Neural-network predictions for materials that may not exist (not simulated directly).

At the ML-DFT-HSE06 level, Cs7Ta8Sb3Te7O50 (P2, #3) shows an estimated electronic band gap of 3.24 eV.

According to ML-DFT-HSE06, Ce4MgTi3O12 (P-1, #2) has an estimated electronic band gap of 1.56 eV.

According to ML-DFT-HSE06, CaB4N5H (Pnma, #62) has an estimated electronic band gap of 4.50 eV.

According to ML-DFT-HSE06, GaGe6Te8 (C2/m, #12) has an estimated electronic band gap of 0.00 eV.

At the ML-DFT-HSE06 level, SrYAgSe2S (Cmcm, #63) shows an estimated electronic band gap of 2.25 eV.

At the ML-DFT-HSE06 level, BaAlTaO5 (C2/c, #15) shows an estimated electronic band gap of 5.26 eV.

According to ML-DFT-HSE06, Mg3AgSb3 (P21, #4) has an estimated electronic band gap of 0.53 eV.

At the ML-DFT-HSE06 level, Sc4SiSeN2 (P2/m, #10) shows an estimated electronic band gap of 0.00 eV.

According to ML-DFT-HSE06, Na3LaDy3YBi2S12 (P21/c, #14) (remark: 4f levels left out) has an estimated electronic band gap of 2.68 eV.

According to ML-DFT-HSE06, YZn3Mn4O12 (Im-3, #204) has an estimated electronic band gap of 0.00 eV.

According to ML-DFT-HSE06, Bi5Hf3O9N3 (R-3) has an estimated electronic band gap of 2.90 eV.

According to ML-DFT-HSE06, ScSnB6N3O7 (Pa-3, #205) has an estimated electronic band gap of 4.62 eV.

At the ML-DFT-HSE06 level, K2Mg2InGaRhS5 (R3m, #160) shows an estimated electronic band gap of 0.50 eV.

At the ML-G0W0 with spin-orbit coupling level, Tl2Zr(PO4)2 (C2/m) shows an estimated electronic band gap of 5.90 eV.

At the ML-DFT-HSE06 level, BiNbO4 (P213, #198) shows an estimated electronic band gap of 5.04 eV.

According to ML-DFT-HSE06, TiZn2PI3 (P21/c, #14) has an estimated electronic band gap of 1.43 eV.